Surrogate-model predictions

When zircon-type ZrSiO4 (100) covered by tetragonal CuInSe2 (101) is calculated with ML-r2SCAN+rVV10, the work of separation is 0.4 J/m².

We ran ML-r2SCAN+rVV10 on hexagonal ZnS (10-10) [4H polytype] covered by antifluorite Li2O (111) and found that its work of separation is 0.5 J/m².

When rhombohedral MgB9N (0001) covered by body-centered tetragonal In (101) is calculated with ML-r2SCAN+rVV10 (remark: this method failed a lab check: work of separation), the work of separation is 1.3 J/m².

When hexagonal Nb3S4 (10-10) covered by monoclinic TaSe3 (001) is calculated with ML-r2SCAN+rVV10, the work of separation is 1.6 J/m².

When P63/mmc Ru(10-11) on Pnma Ca2Ge(100) is calculated with ML-r2SCAN+rVV10 (remark: this method failed a lab check: work of separation), the work of separation is 1.9 J/m².

When Fm-3m Rb2Se(110) on Pm-3m BaZrO3(110) is calculated with ML-r2SCAN+rVV10, the work of separation is 0.8 J/m².

When tetragonal FePt (001) covered by tetragonal TaP (001) is calculated with ML-r2SCAN+rVV10, the work of separation is 4.8 J/m².

We ran ML-r2SCAN+rVV10 on P63/mmc GaS(0001) on P-62m CaAgP(0001) and found that its work of separation is 0.5 J/m².

We ran ML-r2SCAN+rVV10 on Hf(0001) on Sr-ended SrSnO3(010) (orthorhombic perovskite structure) (remark: this method failed a lab check: a work of adhesion's change between two substrates) and found that its work of separation is 1.7 J/m².

When trigonal SrMg2Sb2 (0001) covered by trigonal ZrTe2 (0001) is calculated with ML-r2SCAN+rVV10 (remark: this method failed a lab check: work of separation), the work of separation is 0.4 J/m².

We ran ML-r2SCAN+rVV10 on tetragonal Ti5Te4 (110) covered by B2 TiTc (110) and found that its work of separation is 2.1 J/m².

When trigonal GaAsO4 (0001) covered by hexagonal TaS2 (0001) is calculated with ML-r2SCAN+rVV10 (remark: this method failed a lab check: work of separation), the work of separation is 0.3 J/m².

We ran ML-r2SCAN+rVV10 on PbFCl-type CaHBr (001) covered by orthorhombic HfSi2 (010) (remark: this method failed a lab check: work of separation) and found that its work of separation is 0.2 J/m².

When a film of Sn (100) on orthorhombic perovskite-type CaSnO3 (001) is calculated with ML-r2SCAN+rVV10 (remark: this method failed a lab check: a work of adhesion's change between two substrates), the work of separation is 1 J/m².

When C15 YRh2 (110) covered by cubic Nb3Sn (110) is calculated with ML-r2SCAN+rVV10, the work of separation is 5.8 J/m².

We ran ML-r2SCAN+rVV10 on P42/mcm AgTaF6(001) on P63/mmc BaAgSb(10-10) and found that its work of separation is 1.3 J/m².